Task: estimate the ML-r2SCAN+rVV10 result for YSi<sub>2</sub>(10-10) (P6/mmm) on top of AgInSe<sub>2</sub>(101) (I-42d) (remark: this method failed a lab check).
Answer: interface separation energy 0.85 J/m2

Task: estimate the ML-r2SCAN+rVV10 result for BaSnO<sub>3</sub>(110) (Pm-3m) on top of Ba<sub>2</sub>ZnO<sub>3</sub>(010) (C2/c), lattice match 2 (remark: this method failed a lab check).
Answer: interface separation energy 0.65 J/m2